Calculated results with some random noise added

Task: estimate the approximate HSE06 result for S on O's site next to Sn on Hf's site in monoclinic HfO2 in P21/c (remark: a level of S_O–Sn_Hf may be missing).
Answer: E_bind (S_O^+4 + Sn_Hf^0 → (S_O-Sn_Hf)^+4, isolated defects minus complex) 0.14 eV

Task: estimate the approximate HSE06 result for a defect pair of Ga-site B and a Ga vacancy in wurtzite GaN (remark: B_Ga–v_Ga can rearrange into a lower defect).
Answer: E_bind (neutral defects, isolated defects minus complex) 0.4 eV

Task: estimate the approximate HSE06 result for Si on C's site next to Si on C's site in C in Fd-3m.
Answer: E_bind (neutral defects, isolated defects minus complex) -2.82 eV

Task: estimate the approximate HSE06 result for a defect pair of C-site Cl and Si-site Sc in 4H-SiC.
Answer: E(0/−1) - E_VBM 3.05 eV

Task: estimate the approximate HSE06 result for a defect pair of Ga-site B and a Ga vacancy in zinc-blende GaAs (remark: B_Ga–v_Ga can rearrange into a lower defect).
Answer: E(−1/−2) - E_VBM 0.28 eV

Q: What does approximate HSE06 give for Al on Ti's site next to Y on Ti's site in anatase TiO2 in I41/amd?
A: The E_bind (Al_Ti^-1 + Y_Ti^-1 → (Al_Ti-Y_Ti)^-2, isolated defects minus complex) is 0.08 eV.

Task: estimate the approximate HSE06 result for Mg on Al's site next to Y on Al's site in α-Al2O3 in R-3c.
Answer: E_bind (neutral defects, isolated defects minus complex) 0.15 eV

Q: What does approximate HSE06 give for Cu migration by the interstitial mechanism in SrTiO3 in I4/mcm (tetragonal, charge +2, unpaired electrons: 1)?
A: The 3D migration barrier is 1.9 eV.

Q: What does approximate HSE06 give for a defect pair of Si-site Al and Si-site Al in zircon-type ZrSiO4 (remark: Al_Si–Al_Si(+2) can rearrange into a lower defect; the host may rearrange around Al_Si–Al_Si(+2); the host may rearrange around Al_Si–Al_Si(+1))?
A: The E(+2/+1) - E_VBM is -0.56 eV.

Task: estimate the approximate r2SCAN result for Si migration by the interstitial mechanism in AlAs in F-43m (zinc-blende, charge +2) (remark: At the highest saddle the closed shell isn't the lowest electronic state).
Answer: 3D migration barrier 1.43 eV

Task: estimate the approximate HSE06 result for Cl on O's site next to Cl on O's site in Cu2O in Pn-3m.
Answer: E_bind (neutral defects, isolated defects minus complex) 0.81 eV

Task: estimate the approximate HSE06 result for a defect pair of Ga at a substitutional site and In at a substitutional site in c-Si.
Answer: E(0/−1) - E_VBM 1.08 eV

Q: What does approximate HSE06 give for In migration by the interstitial mechanism in SnO2 in P42/mnm (rutile, charge +3)?
A: The ΔEm ([0 0 1] direction) is 0.61 eV.

Task: estimate the approximate r2SCAN result for Br hopping between interstitial positions in tetragonal SnO in P4/nmm (singly negative) (remark: The lowest form's or the saddle's largest moves, in the smaller cell and then in HSE06, add up to over 0.8 Å, so HSE06's value is less sure).
Answer: (0 0 1) in-plane migration barrier 0.29 eV

Task: estimate the approximate HSE06 result for S on O's site next to Sn on Si's site in α-quartz SiO2 in P3221 (remark: the host may rearrange around S_O–Sn_Si(-1)).
Answer: E_bind (EF at the CBM, isolated defects minus complex) 0.98 eV

Q: What does approximate HSE06 give for a defect pair of Y-site Ca and Y-site Ca in cubic Y2O3 in Ia-3 (remark: the host may rearrange around Ca_Y–Ca_Y(+1))?
A: The E(+1/0) - E_VBM is 0.71 eV.

Task: estimate the approximate r2SCAN result for Au hopping between interstitial positions in rhombohedral YOF in R-3m (singly negative) (remark: In r2SCAN a form with the displaced host atom further from the guest, or the host further rearranged, lies up to 0.4 eV below the lowest compact form).
Answer: (0 0 1) in-plane migration barrier 0.46 eV

Task: estimate the approximate r2SCAN result for Ti migration by the vacancy mechanism in Ag in Fm-3m (fcc, on Ag's site, paired with a vacancy of Ag).
Answer: 3D migration barrier 0.35 eV

Task: estimate the approximate HSE06 result for a defect pair of Ga-site In and O-site S in β-Ga2O3 (remark: In_Ga–S_O(+4) may not be converged).
Answer: E(+4/+2) - E_VBM 0.94 eV

Q: What does approximate HSE06 give for a defect pair of N-site C and Si-site Ti in beta-Si3N4?
A: The E(+1/0) - E_VBM is 1.54 eV.

Q: What does approximate HSE06 give for a defect pair of N-site C and N-site C in 2H-AlN (remark: C_N–C_N(+3) may not be converged)?
A: The E_bind (C_N^+1 + C_N^+1 + h⁺ → (C_N-C_N)^+3, isolated defects minus complex) is 3.03 eV.

Task: estimate the approximate HSE06 result for a defect pair of In-site Zr and H at an interstitial site in cubic In2O3.
Answer: E_bind (Fermi level at the host's own trapped hole's level, isolated defects minus complex) -0.5 eV

Task: estimate the approximate HSE06 result for a defect pair of a Ga antisite on the Zn site and In-site W in InGaZnO4 in P2/m (an ordered alloy) (remark: Ga_Zn–W_In(+4) may not be converged; W_In(+3) may not be converged).
Answer: E_bind (Ga_Zn^+1 + W_In^+3 → (Ga_Zn-W_In)^+4, isolated defects minus complex) -0.89 eV

Q: What does approximate HSE06 give for a defect pair of Zr-site Ga and Zr-site Si in monoclinic ZrO2 (remark: the host may rearrange around Ga_Zr–Si_Zr(+1); the host may rearrange around Ga_Zr–Si_Zr(+2))?
A: The E_CBM - E(+2/+1) is 4.98 eV.

Q: What does approximate HSE06 give for the Ga–vacancy pair moving on the Zn sublattice in zinc-blende ZnTe in F-43m (singly negative)?
A: The 3D migration barrier is 1.99 eV.

Task: estimate the approximate HSE06 result for a defect pair of O-site Cl and Zn-site Ga in wurtzite ZnO.
Answer: E_bind (EF at the VBM, isolated defects minus complex) -1.02 eV

Q: What does approximate HSE06 give for P on Se's site next to P on Se's site in 2H-WSe2 in P63/mmc (remark: P_Se–P_Se(-1) has its parts in two layers; P_Se–P_Se(-2) has its parts in two layers)?
A: The E(−1/−2) - E_VBM is 0.22 eV.

Task: estimate the approximate r2SCAN result for the Mn–vacancy pair moving on the Ir sublattice in fcc Ir in Fm-3m.
Answer: 3D migration barrier 2.65 eV